Estimates, from a fitted model

For each compound: ML-estimated second-order elastic constant C44 [GPa]; ML-estimated Debye temperature [K]; ML-estimated thermal conductivity [W/m·K]
ErNi2O2C: 47 390 12
Nb$_{0.22}$Mo$_{0.78}$: 90 420 120
Ti$_2$WO$_6$: 110 600 4.7